{"compound": "MgTl₂InCu₁₅Te₃S₈", "space_group": "P1̄", "system": "(101̄) face", "method": "ML-r2SCAN", "γ_surf [J m⁻²]": 0.25}